Surrogate-model predictions

{"formula": "zinc monoxide", "sg": "No. 186", "case": "vacancy-assisted diffusion of substitutional selenium on oxygen sites, wurtzite, charge state +2", "xc": "ML-predicted r2SCAN meta-GGA", "migration barrier [eV]": 1.77}